Calculated results with some random noise added

- hexagonal GaN, complex formed by lithium substituting for gallium and arsenic substituting for nitrogen: approximate HSE06 hybrid DFT (remark: As_N–Li_Ga can rearrange into a lower defect) pairing energy for (As_N–Li_Ga)^+1 formed from As_N^+1 + Li_Ga^0 (positive = bound) 2.82 eV
- bixbyite In2O3, complex formed by tin substituting for indium and silicon substituting for indium: approximate HSE06 hybrid DFT pairing energy for Fermi energy at mid-gap (positive = bound) 0.32 eV
- low quartz (SiO2), complex formed by the oxygen vacancy and magnesium substituting for silicon: approximate HSE06 hybrid DFT pairing energy for (Mg_Si–V_O)^-2 formed from Mg_Si^-2 + V_O^0 (positive = bound) 0.41 eV
- c-Si, complex formed by interstitial vanadium and a substitutional gold dopant: approximate HSE06 hybrid DFT pairing energy for (Au_Si–vanadium_i)^0 formed from Au_Si^-1 + vanadium_i^+1 (positive = bound) 1.48 eV
- m-HfO2, complex formed by the oxygen vacancy and nitrogen substituting for oxygen: approximate HSE06 hybrid DFT pairing energy for (N_O–V_O)^+3 formed from N_O^+1 + V_O^+2 (positive = bound) 0.2 eV
- w-AlN, complex formed by interstitial hydrogen and titanium substituting for aluminum: approximate HSE06 hybrid DFT pairing energy for (Ti_Al–H_i)^+2 formed from Ti_Al^+1 + H_i^+1 (positive = bound) -0.71 eV
- 4H-SiC (P63mc), F on C's site next to Ge on Si's site: approximate HSE06 hybrid DFT pairing energy for Fermi energy at mid-gap (positive = bound) 0.73 eV
- beta-Ga2O3, complex formed by chlorine substituting for oxygen and carbon substituting for oxygen: approximate HSE06 hybrid DFT (remark: C_O–Cl_O(+5) may not be converged; the host may rearrange around C_O–Cl_O(+5)) pairing energy for (C_O–Cl_O)^+5 formed from C_O^+4 + Cl_O^+1 (positive = bound) -1.12 eV